Machine-learned estimates follow: all values approximate what the named method would give, and none is a calculation or measurement. Some random noise has been added.

For a system consisting of N-ended antiperovskite-type Ti3AlN(001) covered first with H at an areal density of 13.8 nm^-2 and then with Cr(110) (remark: this method has passed no lab check, and failed one on pairs that react), the estimated r2SCAN+rVV10 interfacial work of separation is 2.2 J/m2.
Property: interfacial work of separation (both surfaces relaxed, impurity retained by the one that binds it more strongly); system: the Zn(0001)/β-gallia-type Ga2O3(100) boundary decorated with N impurities at 1.0e15 cm⁻² (remark: this method failed a lab check: a work of adhesion's change between two substrates); estimated r2SCAN+rVV10 value: 0.4 J/m².
Entry for Sn(100) on Hf-ended aluminium diboride-type HfB2(0001) with 7.8 atoms of S per square nanometre between them (remark: this method has passed no lab check, and failed one on pairs that react): estimated r2SCAN+rVV10 film-substrate work of separation (including relaxation, with the impurity remaining on the surface where it is more stable) = 0.63 J/m2.
In this work, the film-substrate work of separation (including relaxation, with the impurity remaining on the surface where it is more stable) for Au(001)/YF3(111) (β-YF3 structure) with 4.2 atoms of Al per square nanometre between film and substrate (remark: this method failed a lab check: a work of adhesion's change between two substrates) at the estimated r2SCAN+rVV10 level is 0.9 J/m².
For Cr(110) on NaTaO3(001) (orthorhombic perovskite structure) with N at an areal density of 4.7 nm^-2 where the two meet (remark: this method failed a lab check: a work of adhesion's change between two substrates), estimated r2SCAN+rVV10 gives the relaxed work of separation (cost per unit area of detaching the film, with the impurity on the more favourable face) as about 1.4 J/m2.
Estimated r2SCAN+rVV10 puts the impurity-modified work of separation for the Ag(001)/ZrN(001) (rock salt structure) junction incorporating C at a dose of 8.6e14 cm^-2 (remark: this method has passed no lab check, and failed one on pairs that react) at 1.8 J/m2.
Question: For the Pd(111)/polar orthorhombic hafnia-type ZrO2(110) boundary decorated with N at 0.55 monolayer coverage (remark: not checked against measurements), what is the relaxed adhesion energy (work per area to split the interface, minimized over which surface keeps the impurity) in estimated r2SCAN? Answer: 0.34 J/m².
In this work, the film-substrate work of separation (including relaxation, with the impurity remaining on the surface where it is more stable) for the Fe(110)/ZrO2(001) (baddeleyite structure) boundary decorated with 7.5 Mn atoms per square nanometre (remark: this method failed a lab check: a work of adhesion's change between two substrates) at the estimated r2SCAN+rVV10 level is 2.5 J/m².
With exchange and correlation described by estimated r2SCAN, the relaxed work of adhesion for Os(0001) in contact with B-type pentoxide-type Nb2O5(110) across an interface containing an amount of O equivalent to 0.83 ML (remark: not checked against measurements) is 0.3 J/m².
